Estimates for ideal, clean interfaces

formula & method & remark & work of interfacial separation [J m⁻²] \\
\hline
Im-3m Cr(111) on R-3 BiI3(01-12) & ML-estimated r2SCAN+rVV10 & this method failed a lab check: work of separation & 1.79 \\
R-3m PdCoO2(0001) on Pm-3m ScRh3(111) & ML-estimated r2SCAN+rVV10 & - & 5.03 \\
Ba$_2$TiO$_4$(001) [P2$_1$/c] covered by Ag$_3$Sn(100) [Pmmn] & ML-estimated r2SCAN+rVV10 & this method failed a lab check: work of separation & 0.68 \\
Imm2 Cu2SnTe3(010) on Pnma YFeO3(100) & ML-estimated r2SCAN+rVV10 & this method failed a lab check: work of separation & 0.6 \\
Na$_2$Te(110) [Fm-3m] covered by KZnF$_3$(110) [Pm-3m] & ML-estimated r2SCAN+rVV10 & - & 0.86 \\
Bi$_2$GeTe$_4$(0001) [R-3m] covered by FeNi$_3$(111) [Pm-3m] & ML-estimated r2SCAN+rVV10 & this method failed a lab check: work of separation & 1.47 \\
Sr$_2$Ge(100) [Pnma] covered by TiSi(210) [Pnma] & ML-estimated r2SCAN+rVV10 & this method failed a lab check: work of separation & 1.14 \\
SrTl(111) [Pm-3m] covered by BaMoO$_3$(111) [Pm-3m] & ML-estimated r2SCAN+rVV10 & - & 2.09 \\